ML-r2SCAN predicts that a neutral aluminum vacancy in tetragonal HfAl4C4 [P4_2/nmc, no. 137] (Al-rich) has a defect formation energy of 3.94 eV. ML-r²SCAN with HSE06 band edges predicts that AuCu on CdTe(001) (remark: this method failed a lab check) has an electron barrier of 0.39 eV. ML-r²SCAN+rVV10 predicts that the (10-10) facet of hexagonal CaNb8GaSi2 [P-62m, no. 189] has a surface energy of 2.07 J/m². ML-r2SCAN predicts that the (0001) facet of rhombohedral Li2AgIn2 [R-3m, no. 166] has an adsorption energy of CO by r2SCAN of -0.60 eV.